A fitted model's guesses for known or invented materials:

AgLiPo2Te8 (#147) was studied in ML-PBEsol+U (remark: without LO-TO splitting), where its highest phonon wavenumber at q = 0 (without LO–TO splitting) equals 202 cm-1.

W4NbZr(100) (#216) was studied in ML-r2SCAN, where its surface energy per unit area equals 3.4 J m⁻².